Machine-learning estimates for real and hypothetical materials (not calculations):

Compound & Symmetry & Theory & Longitudinal sound speed [km/s] \\
\hline
La2PtAs2 & C2/m & ML-DFT (r2SCAN) & 4.1 \\
Sn2Co3PtSi4 & P-4m2 & ML-DFT (r2SCAN) & 5.5 \\
Tm5Te7 & C2/m & ML-DFT (r2SCAN) & 3.4 \\
Cu5Ni3 & Cmmm & ML-DFT (r2SCAN) & 5.4 \\
AgIrF5 & C2/c & ML-DFT (r2SCAN) & 2.7 \\
Li3Mn3Ge2 & P-4m2 & ML-DFT (r2SCAN) & 4.9 \\
V3InGa2 & P4/mmm & ML-DFT (r2SCAN) & 5.2 \\
Y3Se2Te & P63/mmc & ML-DFT (r2SCAN) & 4.6 \\
Ta7Mo2 & C2/m & ML-DFT (r2SCAN) & 4.5 \\
Mg3V8NiF48 & C2 & ML-r²SCAN+rVV10 & 3.9 \\
InZr2Te4 & C2/m & ML-r²SCAN+rVV10 & 3.0 \\
SrCa4Pd5 & P4/mmm & ML-DFT (r2SCAN) & 3.9 \\
CoAg10Mo & Pmmm & ML-DFT (r2SCAN) & 3.9 \\
Mn11V2InCo16 & Cmmm & ML-DFT (r2SCAN) & 6.3 \\
YbCaHf4 & P-6m2 & ML-DFT (r2SCAN) & 3.5 \\
Pd5ZnP & P4/mmm & ML-DFT (r2SCAN) & 5.0 \\
Y8Ge3Te4S & R-3m & ML-DFT (r2SCAN) & 4.8 \\
HgSn2S4 & C2/m & ML-DFT (r2SCAN) & 2.9 \\
CaZnAsF & P4/nmm & ML-DFT (r2SCAN) & 4.8 \\
Ta7MnHgS13 & P-6m2 & ML-DFT (r2SCAN) & 3.8 \\
RbInO(AsO4) & P-1 & ML-r²SCAN+U & 3.9 \\
Y3Rh4Zn2 & C2/m & ML-DFT (r2SCAN) & 4.5 \\
TeVMo4 & C2/m & ML-DFT (r2SCAN) & 5.1 \\
Sr3PuSi8 & P-4m2 & ML-DFT (r2SCAN) & 5.2 \\